Surrogate-model predictions

With estimated r2SCAN+rVV10, we obtain for a CsCl-type NdZn (100)/orthorhombic YGe (001) junction an ideal work of separation (W_sep) of 2.01 J/m².
With estimated r2SCAN+rVV10, we obtain for a hexagonal Cd (0001)/orthorhombic OsP2 (010) junction (remark: this method failed a lab check: work of separation) an ideal work of separation (W_sep) of 1.25 J/m².
With estimated r2SCAN+rVV10, we obtain for P-4m2 InGaP2(112) [zincblende (110)] on I-42d CuInS2(110) an ideal work of separation (W_sep) of 1.55 J/m².
With estimated r2SCAN+rVV10, we obtain for a fcc Rh (100)/orthorhombic LaRh (001) junction an ideal work of separation (W_sep) of 3.81 J/m².
With estimated r2SCAN+rVV10, we obtain for P6/mmm ScB2(10-11) on Im-3m Nb(110) an ideal work of separation (W_sep) of 4.07 J/m².
Calculations on a hexagonal WB2 (0001)/trigonal SrMg2Sb2 (0001) junction with estimated r2SCAN+rVV10 (remark: this method failed a lab check: work of separation) yield an ideal work of separation (W_sep) of 2.16 J/m².
With estimated r2SCAN+rVV10, we obtain for a MAX-phase V2GaC (10-10)/δ-NbN (100) junction an ideal work of separation (W_sep) of 1.41 J/m².
With estimated r2SCAN+rVV10, we obtain for a hexagonal Zn (0001)/hexagonal MgB2 (10-10) junction an ideal work of separation (W_sep) of 2.19 J/m².
With estimated r2SCAN+rVV10, we obtain for an α-MoGe2 (001)/rhombohedral Sr2NBr (10-14) junction (remark: this method failed a lab check: work of separation) an ideal work of separation (W_sep) of 1.12 J/m².
Calculations on an orthorhombic PbBi2S4 (001)/cubic CdS (110) junction with estimated r2SCAN+rVV10 yield an ideal work of separation (W_sep) of 0.47 J/m².
With estimated r2SCAN+rVV10, we obtain for Fd-3m LiZn(100) on Fd-3m Ti2C(100) an ideal work of separation (W_sep) of 2.63 J/m².
With estimated r2SCAN+rVV10, we obtain for an orthorhombic MoO3 (100)/fluorite-type HgF2 (110) junction an ideal work of separation (W_sep) of 0.21 J/m².
With estimated r2SCAN+rVV10, we obtain for a hexagonal Ru2B3 (10-10)/chalcopyrite MgGeAs2 (110) junction (remark: this method failed a lab check: work of separation) an ideal work of separation (W_sep) of 2.06 J/m².
Calculations on a fcc Pt (100)/tetragonal ZrO2 (100) junction with estimated r2SCAN+rVV10 (remark: this method failed a lab check: work of separation) yield an ideal work of separation (W_sep) of 1.51 J/m².
With estimated r2SCAN+rVV10, we obtain for R-3m Ti5Al2C3(0001) on P-3m1 BaMg2Sb2(0001) (remark: this method failed a lab check: work of separation) an ideal work of separation (W_sep) of 2.19 J/m².
With estimated r2SCAN+rVV10, we obtain for a cubic TiW (110) [bcc (110)]/PbFCl-type BaHCl (001) junction (remark: this method failed a lab check: work of separation) an ideal work of separation (W_sep) of 0.69 J/m².
With estimated r2SCAN+rVV10, we obtain for Pm-3n Cr3Si(111) on Fm-3m TaC(100) an ideal work of separation (W_sep) of 4.15 J/m².
With estimated r2SCAN+rVV10, we obtain for a spinel MgIn2S4 (100)/tetragonal Ca4Sb2O (001) junction an ideal work of separation (W_sep) of 0.71 J/m².
With estimated r2SCAN+rVV10, we obtain for Cmcm VB(010) on I4/m Ti4O5(101) an ideal work of separation (W_sep) of 4.08 J/m².
With estimated r2SCAN+rVV10, we obtain for a cubic Fe (110)/orthorhombic AlGaN2 (010) [wurtzite (10-10)] junction (remark: this method failed a lab check: work of separation) an ideal work of separation (W_sep) of 2.44 J/m².
With estimated r2SCAN+rVV10, we obtain for a tetragonal MoSi2 (110)/cubic InSb (111)A junction (remark: this method failed a lab check: work of separation) an ideal work of separation (W_sep) of 1.56 J/m².
Calculations on Fm-3m Cs2TeCl6(110) on F-43m CdS(110) with estimated r2SCAN+rVV10 yield an ideal work of separation (W_sep) of 0.17 J/m².
With estimated r2SCAN+rVV10, we obtain for I4/mcm TiSb2(112) on P63/mmc Pm(0001) an ideal work of separation (W_sep) of 2.44 J/m².
With estimated r2SCAN+rVV10, we obtain for a cubic LaS (100)/cubic Cu3TaSe4 (100) junction (remark: this method failed a lab check: work of separation) an ideal work of separation (W_sep) of 1.25 J/m².
Calculations on Pm-3m ScAl3(111) on Fm-3m Pd(111) with estimated r2SCAN+rVV10 yield an ideal work of separation (W_sep) of 4.41 J/m².
With estimated r2SCAN+rVV10, we obtain for a fcc Au (111)/cubic LaTe (100) junction an ideal work of separation (W_sep) of 1.83 J/m².
With estimated r2SCAN+rVV10, we obtain for Ni(001) on Ti5Si3(10−10) (Mn5Si3 structure) (remark: this method has passed no lab check, and failed one on pairs that react) a separation work of 5.2 J/m².
Calculations on a monoclinic BaTi2O5 (10-1)/tetragonal Ga2AsP (100) [zincblende (110)] junction with estimated r2SCAN+rVV10 yield an ideal work of separation (W_sep) of 1.04 J/m².
Calculations on a TiSi2 (010) (Cmcm)/pyrite-type PdAs2 (110) junction with estimated r2SCAN+rVV10 yield an ideal work of separation (W_sep) of 2.35 J/m².
Calculations on a tetragonal BaNb4O6 (001)/trigonal CaZn2As2 (0001) junction with estimated r2SCAN+rVV10 (remark: this method failed a lab check: work of separation) yield an ideal work of separation (W_sep) of 0.79 J/m².
With estimated r2SCAN+rVV10, we obtain for an orthorhombic SrSn (010)/TaN (10-11) (P-6m2) junction an ideal work of separation (W_sep) of 1.57 J/m².
Calculations on a monoclinic TiO (001)/tetragonal Nb21S8 (110) junction with estimated r2SCAN+rVV10 yield an ideal work of separation (W_sep) of 3.05 J/m².